Calculated results with some random noise added

| Compound | Symmetry | System | Method | Result |
|---|---|---|---|---|
| monoclinic HfO2 | - | vacancy left by a missing O atom with Y on the Hf sublattice as its nearest neighbour | approximate HSE06 | binding energy of the pair in charge state +1 0.35 eV |
| wurtzite GaN | P63mc | Si substituting for Ga directly beside an empty Ga lattice site | approximate HSE06 | binding energy of the 0 complex 1.48 eV |